Calculated results with some random noise added

{"formula": "anatase titanium dioxide", "case": "interstitial C (C_i) diffusion, q = +4", "xc": "approximate r2SCAN meta-GGA", "three-dimensional migration energy [eV]": 1.03}
{"formula": "HfZrO4", "sg": "Pc", "case": "Mg on Hf's site next to Ti on Hf's site, an ordered alloy", "xc": "approximate HSE06 hybrid DFT", "remark": "the host may rearrange around Mg_Hf–Ti_Hf(+2); the host may rearrange around Mg_Hf–Ti_Hf(+1)", "(+/2+) CTL below the CBM [eV]": 5.6}
{"formula": "quartz (silica)", "sg": "P3221, no. 154", "case": "(As_Si–Va_O) defect complex", "xc": "approximate HSE06 hybrid DFT", "remark": "the host may rearrange around As_Si–v_O(+1)", "binding energy E_b for As_Si (q = +1) + Va_O (q = 0) -> (As_Si-Va_O) (q = +1) (positive means attraction) [eV]": 2.41}
{"formula": "baddeleyite-type hafnium oxide", "case": "(C_O–Nb_Hf) defect complex", "xc": "approximate HSE06 hybrid DFT", "(-/2+) CTL above the VBM [eV]": 2.05}
{"formula": "C", "sg": "Fd-3m", "case": "Ga migration by the interstitial mechanism, diamond-cubic, charge +1", "xc": "approximate r2SCAN meta-GGA", "migration barrier along [0 1 1] [eV]": 3.08}
{"formula": "platinum", "case": "interstitial C (C_i) diffusion", "xc": "approximate r2SCAN meta-GGA", "three-dimensional migration energy [eV]": 1.27}
{"formula": "silicon", "case": "(As_Si–C_Si) defect complex", "xc": "approximate HSE06 hybrid DFT", "binding energy E_b for neutral pair from neutral constituents (positive means attraction) [eV]": 0.25}
{"formula": "gallium nitride", "case": "(Cd_Ga–Va_Ga) defect complex", "xc": "approximate HSE06 hybrid DFT", "remark": "Cd_Ga–v_Ga(-4) may not be converged; Cd_Ga–v_Ga can rearrange into a lower defect", "(4-/3-) CTL above the VBM [eV]": 2.46}
{"formula": "zinc selenide", "case": "interstitial N (N_i) diffusion, q = 0, unpaired electrons: 1", "xc": "approximate r2SCAN meta-GGA", "three-dimensional migration energy [eV]": 1.18}
{"formula": "bixbyite indium oxide", "sg": "Ia-3, no. 206", "case": "(C_O–Mo_In) defect complex", "xc": "approximate HSE06 hybrid DFT", "remark": "a level of C_O–Mo_In may be missing", "(+/3+) CTL above the VBM [eV]": 2.41}
{"formula": "beta-silicon nitride", "case": "Va_N defect", "xc": "approximate HSE06 hybrid DFT", "(0/+) CTL above the VBM [eV]": 2.95}
{"formula": "germanium", "case": "interstitial Br (Br_i) diffusion, q = +1", "xc": "approximate HSE06 hybrid DFT", "three-dimensional migration energy [eV]": 1.95}